Estimated by a model fitted to DFT

* 4H-SiC, Au_C-Cl_C complex: surrogate HSE06 binding energy of the pair in charge state +2 1.82 eV
* HfZrO4 (Pc), Ag-on-Zr substitution in the first coordination shell of H at an interstitial site, an ordered alloy: ML-HSE06 binding energy of the -2 complex 1.14 eV
* rock-salt MgO, Te on the O sublattice directly beside the Hf_Mg substitutional defect: ML-predicted HSE06 defect-pair binding energy for Hf_Mg(+1) + Te_O(0) → Hf_Mg–Te_O(+1) 0.39 eV
* cubic BN, complex of Br in place of one N atom and a Si_B substitution: surrogate HSE06 binding energy (positive if they attract) (Br_N(0) + Si_B(0) → Br_N–Si_B(0)) 1.65 eV
* theta-Al2O3 (C2/m), one H atom in an interstitial position and substitutional Ag on the Al site side by side: surrogate HSE06 fixed-charge binding energy (q = -3) -0.64 eV
* rutile TiO2 (P42/mnm), F_O-N_i pair: surrogate HSE06 energy lowering upon pairing, F_O(+1) + N_i(-1) → F_O–N_i(0) 0.18 eV
* argutite (GeO2), nearest-neighbour pair of the C_i defect and Mg substituting for Ge: estimated HSE06 binding energy (positive if they attract) (between neutral defects) 5.72 eV
* cubic GaP, Cd occupying one Ga site in the first coordination shell of O at an interstitial site: ML-predicted HSE06 pair binding energy (Cd_Ga(-1) + O_i(0) → Cd_Ga–O_i(-1)) -0.04 eV
* diamond (C), Be interstitial beside Be in place of one C atom: ML-predicted HSE06 binding energy of the complex formed via Be_C(-2) + Be_i(+1) → Be_C–Be_i(-1) 3.5 eV
* hexagonal La2O3, one Mn atom in place of a host La atom next to the C_O substitutional defect: ML-predicted HSE06 pair binding energy (C_O(+3) + Mn_La(-1) → C_O–Mn_La(+2)) 2.68 eV
* monoclinic HfO2, Nb on the Hf sublattice adjacent to the W-on-Hf substitution: ML-HSE06 defect-pair binding energy for Nb_Hf(-1) + W_Hf(0) → Nb_Hf–W_Hf(-1) 0.08 eV
* ZB GaAs, Cd_Ga-Cu_i complex: surrogate HSE06 binding energy (positive if they attract) (between neutral defects) 1.83 eV
* zircon, ZrSiO4, C_O-Ge_Si complex: ML-HSE06 pair binding energy at total charge 0 0.66 eV
* wurtzite ZnO, Sc occupying one Zn site and substitutional Si on the Zn site side by side: ML-predicted HSE06 binding energy (positive if they attract) (between neutral defects) -0.92 eV
* bixbyite In2O3, Sn on the In site beside a Fe_In substitution: ML-estimated HSE06 energy gain upon Fe_In(-1) + Sn_In(+1) → Fe_In–Sn_In(0) 0.36 eV
* wurtzite AlN (P63mc), single Mn atom replacing Al and a single B atom replacing Al side by side: ML-predicted HSE06 binding energy (positive if they attract) (B_Al(0) + Mn_Al(+2) → B_Al–Mn_Al(+2)) 0.45 eV
* cubic Sc2O3, P on O's site next to interstitial Cl: ML-predicted HSE06 binding energy for P_O(+3) + Cl_i(+1) → P_O–Cl_i(+4) 0.97 eV
* CuAu-I ordered InGaAs2, interstitial vanadium atom paired with an As-site vacancy, an ordered alloy: estimated HSE06 hybrid DFT association energy ((V_As-vanadium_i) (q = +1) from V_As (q = +1) + vanadium_i (q = +1) + e⁻, positive means attraction) 0.74 eV
* rhombohedral LaAlO3, Ga on La's site next to Na on Al's site: ML-HSE06 reaction energy gain for Ga_La(0) + Na_Al(-1) → Ga_La–Na_Al(-1) 0.97 eV
* zinc-blende SiGe (F-43m), Ru_Si-Fe_i complex, an ordered alloy: estimated HSE06 binding energy with pair and constituents neutral 0.57 eV
* tungstenite (WS2) (P63/mmc), Nb replacing a W atom next to Te substituting for S: ML-HSE06 binding energy (positive if they attract) (Fermi level at the valence band's top) -0.03 eV
* β-Si3N4, nitrogen substituting for silicon paired with tin in place of one silicon atom: ML-estimated HSE06 Fermi-level-dependent binding energy at mid-gap 0.63 eV
* zinc-blende ZnS (F-43m), complex of the Al-on-Zn substitution and F at an interstitial site at nearest-neighbour separation: ML-estimated HSE06 binding energy (positive if they attract) (Fermi level at the conduction band's bottom) 0.74 eV
* Si2N2O (Cmc21), complex of a Nb atom occupying a Si site and interstitial H: ML-HSE06 neutral binding energy 2.21 eV
* α-quartz SiO2, Sn_Si-V_O pair: surrogate HSE06 stabilization energy of the pair in Sn_Si(-1) + v_O(0) → Sn_Si–v_O(-1) 1.89 eV
* bixbyite Y2O3, single Be interstitial adjacent to Hf substituting for Y: ML-estimated HSE06 fixed-charge binding energy (q = +1) 0.26 eV
* beta-Ga2O3 (C2/m), single Sn atom replacing Ga as a nearest neighbour of the Mo-on-Ga substitution: ML-estimated HSE06 binding energy for E_F pinned at the host's own trapped hole's level -1.07 eV
* rutile SnO2 (P42/mnm), Zn on Sn's site next to interstitial vanadium (V, which isn't a vacancy): surrogate HSE06 binding energy (positive if they attract) (Zn_Sn(-2) + vanadium_i(+3) → Zn_Sn–vanadium_i(+1)) 3.79 eV
* monoclinic ZrO2 (P21/c), As on Zr's site next to Y on Zr's site: surrogate HSE06 energy gain upon As_Zr(-1) + Y_Zr(-1) → As_Zr–Y_Zr(-2) 0.01 eV
* zinc-blende InP, single Ni atom replacing In adjacent to one Ni atom in an interstitial position: ML-HSE06 binding energy (attraction positive) for Ni_In(-1) + Ni_i(+1) → Ni_In–Ni_i(0) 0.71 eV
* silicon, Sb on Si's site next to interstitial Li: ML-HSE06 neutral complex dissociation energy -0.1 eV
* litharge-type SnO, substitutional Sr on the Sn site adjacent to substitutional Na on the Sn site: ML-estimated HSE06 neutral complex dissociation energy 0.16 eV